Machine-learning estimates, not calculations

crystal & theory & remark & work of separation [J/m²] \\
\hline
orthorhombic calcium titanate (100) with a fluorite-type PtIn2 (110) overlayer & surrogate r2SCAN+rVV10 & this method failed a lab check: work of separation & 0.73 \\
Fm-3m LiCl(100) on Ia-3 Ho2O3(110) & surrogate r2SCAN+rVV10 & - & 0.73 \\
P4/nmm BaHBr(001) on F-43m InSb(100) & surrogate r2SCAN+rVV10 & - & 0.47 \\
cubic cesium auride (110) with a tetragonal zirconium monosulfide (001) overlayer & surrogate r2SCAN+rVV10 & this method failed a lab check: work of separation & 0.5 \\
rhombohedral Ba2NF (10-14) with a 3C-Ag (110) overlayer & surrogate r2SCAN+rVV10 & this method failed a lab check: work of separation & 1.14 \\
tetragonal copper zinc germanium selenide (101) with a tetragonal strontium orthotitanate (110) overlayer & surrogate r2SCAN+rVV10 & - & 1.19 \\
hexagonal Nb5N6 (10-10) with a fcc copper (110) overlayer & surrogate r2SCAN+rVV10 & - & 3.05 \\
P4/mmm MnAl(001) on P63/mmc Re(10-10) & surrogate r2SCAN+rVV10 & - & 4.75 \\
tetragonal BaHfN2 (001) with a γ-Ni (111) overlayer & surrogate r2SCAN+rVV10 & this method failed a lab check: work of separation & 1.08 \\
cubic perovskite rubidium calcium fluoride (100) with a β-Co (110) overlayer & surrogate r2SCAN+rVV10 & this method failed a lab check: work of separation & 0.55 \\
face-centered cubic aluminum (100) with a tetragonal Y2BiO2 (103) overlayer & surrogate r2SCAN+rVV10 & - & 1.16 \\
tetragonal SrNb4O6 (001) with a hexagonal niobium nitride (10-12) overlayer & surrogate r2SCAN+rVV10 & - & 2.57 \\